ML-DFT-HSE06 gives amorphous As84Ti16 oxide (remark: a learned potential made the glass) a predicted band gap including tail states of 4.33 eV.

ML-r²SCAN+D3 gives amorphous germanium-silicon-sulfur (4 at.% Ge, 16 at.% Si and 80 at.% S) (remark: a learned potential made the glass) a predicted E_gap (excl. tail states) of 2.65 eV.

ML-DFT-HSE06 gives amorphous gallium-tantalum-selenium (32 at.% Ga, 5 at.% Ta and 63 at.% Se) (remark: a learned potential made the glass) a predicted E_gap (excl. tail states) of 2.30 eV.

ML-DFT-HSE06 gives amorphous Al49Si43Ti8 oxide (remark: a learned potential made the glass) a predicted band gap including tail states of 4.56 eV.

ML-r²SCAN+D3 gives amorphous germanium-silicon-selenium (24 at.% Ge, 14 at.% Si and 62 at.% Se) (remark: a learned potential made the glass) a predicted E_gap (excl. tail states) of 1.86 eV.

ML-DFT-r2SCAN predicts that amorphous Sr₂₂.₂La₁₆.₉Y₅.₃O₅₅.₆ (remark: a learned potential made the glass) has a predicted band gap including tail states of 3.26 eV.

ML-DFT-HSE06 gives amorphous Ga₂₉.₃Sc₁₃.₁O₄₅.₅N₁₂.₁ (remark: a learned potential made the glass) a predicted band gap including tail states of 3.61 eV.

ML-DFT-HSE06 predicts that amorphous Si₂₄.₈Mg₁₀Al₂.₂O₆₃ (remark: a learned potential made the glass) has a predicted band gap including tail states of 5.55 eV.

ML-DFT-HSE06 predicts that amorphous Si19As12Se45Te24 (remark: a learned potential made the glass) has a predicted E_gap (excl. tail states) of 2.11 eV.

ML-DFT-r2SCAN gives amorphous Si₁₆.₃Sc₁₀.₈Al₇.₆Y₅.₂O₄₄.₅N₁₅.₆ (remark: a learned potential made the glass) a predicted band gap including tail states of 3.35 eV.

ML-DFT-r2SCAN predicts that amorphous Si₁₇.₅Y₁₀.₆Sc₅.₈Al₂.₆O₆₃.₅ (remark: a learned potential made the glass) has a predicted band gap including tail states of 4.55 eV.

ML-DFT-r2SCAN predicts that amorphous Al₁₇.₅La₁₀.₆Si₉.₉O₆₂ (remark: a learned potential made the glass) has a predicted band gap including tail states of 4.32 eV.